Machine-learning estimates, not calculations

compound, functional, remark, work of separation [J/m²]
hexagonal AuSn (0001) deposited on tetragonal Cr₅B₃ (112), surrogate r²SCAN+rVV10, -, 3.2
hexagonal Ti₂GaC (0001) deposited on hexagonal MoP (0001), surrogate r²SCAN+rVV10, -, 4.9
Fe (110) bonded to TaB (101), surrogate r²SCAN+rVV10, "this method has passed no lab check, and failed one on pairs that react", 4.2
hexagonal Hf (0001) deposited on tetragonal BaMoO₄ (101), surrogate r²SCAN+rVV10, this method failed a lab check: work of separation, 1.9
hexagonal YCo₅ (0001) deposited on orthorhombic VB (111), surrogate r²SCAN+rVV10, -, 4.9
trigonal SrMg₂Bi₂ (10-11) deposited on monoclinic MgWO₄ (010), surrogate r²SCAN+rVV10, -, 0.5
cubic LaZn (111) deposited on tetragonal CuAlS₂ (103), surrogate r²SCAN+rVV10, this method failed a lab check: work of separation, 1.9
Fm-3m Li2S(110) on F-43m AlP(110), surrogate r²SCAN+rVV10, -, 1.5